Task: estimate the ML-HSE result for LaGdTi2O7 in P21.
Answer: estimated energy band gap 4.45 eV

Q: What does ML-HSE give for CdMnAlO4 in Imma, No. 74?
A: The estimated energy band gap is 2.57 eV.

Q: What does ML-HSE give for Rb(O2)4 in C2/m, No. 12?
A: The estimated energy band gap is 0.54 eV.

Q: What does ML-HSE give for ZrMn2AlGa6O13 in C2, No. 5?
A: The estimated energy band gap is 2.37 eV.